All values below are estimates from a machine-learned model of what the named method would give, not calculations or measurements. Some random noise has been added.

In the case of a pair made of a vanadium substitutional on Si and a Fe substitutional on Si in zinc blende Si0.5Ge0.5 (compositionally ordered alloy), the pairing energy (neutral defects, positive if bound) from surrogate HSE06 is about 1.39 eV.
The table lists the surrogate HSE06 interstitial binding energy (relative to the existing neutral cluster and a distant neutral interstitial, positive if bound) for the C_i defect trapped by a dopant-vacancy complex of composition Sb4V in Ge as about 1.12 eV.
Density functional theory with surrogate HSE06 puts the binding energy (positive if they attract) (between neutral defects) for a Cl–Co defect pair (Cl(Ge)–Co(i)) in diamond-cubic germanium at about 1.7 eV.
With the surrogate HSE06 functional, the association energy for neutral defects (energy cost of separating the pair) for the Al–S complex (Al_{Si}–S_{Si}) in zincblende Si0.5Ge0.5 (long-range-ordered alloy) works out to 1.48 eV.
The surrogate HSE06 data give the binding energy (positive if they attract) (between neutral defects) for silver replacing silicon neighboring carbon in an interstitial position in zinc-blende Si0.5Ge0.5 (an ordered alloy) as about 0.7 eV.
For the E_bind for neutral defects (> 0 is attractive) for copper at a substitutional site adjacent to yttrium at a substitutional site in Si, the surrogate HSE06 value is about 2.3 eV.
The binding energy (positive if they attract) (between neutral defects) that surrogate HSE06 assigns to Ga on Si's site next to interstitial Cl in diamond cubic Si (Fd-3m) is 1.35 eV.
Applied to a monovacancy with three P substituted in its first shell in Si-I with a single gold interstitial attached (remark: all defects neutral), surrogate HSE06 gives the interstitial-to-cluster binding energy as about 5.2 eV.
Using surrogate HSE06, we find that the interstitial-to-cluster binding energy for diamond-cubic Ge (Fd-3m) containing interstitial palladium attached to a vacant site bordered by four Al in substitutional positions (remark: all defects neutral) is 2.5 eV.
Note on an interstitial chlorine atom attached to a vacancy with two Bi on neighbouring lattice sites in α-germanium: interstitial binding energy (relative to the existing neutral cluster and a distant neutral interstitial, positive if bound) with surrogate HSE06 is 2.5 eV.
Entry for F at the Si position complexed with a B interstitial defect (F_{Si}–Bᵢ) in zincblende SiGe (#216, alloy with ordered site occupancy): surrogate HSE06 association energy for neutral defects (positive = bound) = 4.2 eV.
As for interstitial silver bound to the vacancy-centred P2V cluster in diamond cubic Si (Fd-3m), the interstitial trapping energy (energy before capture minus energy after, neutral charge states throughout) with surrogate HSE06 comes out at 4.6 eV.
The surrogate HSE06 result for the incremental binding energy (separate cluster and interstitial minus the combined complex, all neutral) of the Ga4V complex in diamond-cubic Ge after capturing an interstitial fluorine atom is 3.1 eV.
When Mn on Si's site next to Ta on Ge's site in zinc-blende SiGe (F-43m, an ordered alloy) is treated with surrogate HSE06, the binding energy (neutral defects, positive if bound) is about 2.6 eV.
For a dopant-vacancy complex of composition SnV in Si after capturing chromium at an interstitial site, the attachment energy (one extra neutral interstitial joining a neutral cluster, positive if bound) at the surrogate HSE06 level of theory is 2.0 eV.
Estimated stepwise interstitial binding energy for Si containing a single titanium interstitial attached to a vacancy decorated with two Te on adjacent substitutional sites (remark: all defects neutral) (surrogate HSE06): 1.8 eV.
Note on Bi on Si's site next to Br on Si's site in zinc-blende SiGe (F-43m, an ordered alloy): binding energy of the complex (neutral pair from neutral constituents, > 0 is attractive) with surrogate HSE06 is 0.7 eV.
Checked the surrogate HSE06 binding energy of the complex (isolated defects minus complex) for neutral defects for the (Ag_Ge–F_Ge) defect complex in α-germanium and got 1.88 eV.
